CaLaFeSbO$_6$ (P2$_1$, No. 4) by ML-r2SCAN+U (remark: without LO-TO splitting) → highest zone-center phonon frequency 690 cm⁻¹
Sc2AlN3 (C2/c) by ML-r2SCANh → static dielectric constant 36
Cu2CdSiTe2Se2 (C2), Li on Cd's site by ML-HSE06 (remark: further charges may be stable) → transition level above valence band (0/-1) 0.1 eV
LaCo$_3$Ga$_4$ (P4/mmm, No. 123) by ML-r²SCAN → predicted band gap 0.0 eV
ScZrPd4Al2 (P-6m2) by ML-r²SCAN → plasma frequency 4.6 eV
melt-quenched amorphous Zr$_{0.44}$Hf$_{0.3}$Sr$_{0.26}$O$_{1.74}$ by ML-r2SCAN+rVV10 (remark: a learned potential made the glass) → density 6.3 g/cm³
interface of PbHf$_{0.5}$Ge$_{0.5}$O$_3$ with PbZrO$_3$, strained to AgTa$_{0.75}$Nb$_{0.25}$O$_3$ (001) by an ML model of a dielectric-dependent hybrid + SOC (remark: this method failed a lab check) → electron barrier from the first layer into the second 0.3 eV
interface of β-Al$_{0.75}$In$_{0.5}$Ga$_{0.75}$O$_3$ with β-AlIn$_{0.5}$Ga$_{0.5}$O$_3$, strained to β-Al$_{0.25}$In$_{0.25}$Ga$_{1.5}$O$_3$ (001) by an ML model of a dielectric-dependent hybrid + SOC (remark: this method failed a lab check) → electron barrier from the first layer into the second 0.1 eV